Estimated by a model fitted to DFT

* θ-Al2O3, defect pair of a strontium substitutional on aluminum and a vacancy on the aluminum sublattice: surrogate HSE06 hybrid DFT binding energy (positive if they attract) (Sr_Al(-1) + v_Al(-3) → Sr_Al–v_Al(-4)) -0.67 eV
* diamond (C), defect pair of a substitutional beryllium atom and a nickel interstitial: ML-predicted HSE06 hybrid DFT binding energy (positive if they attract) (between neutral defects) 4.96 eV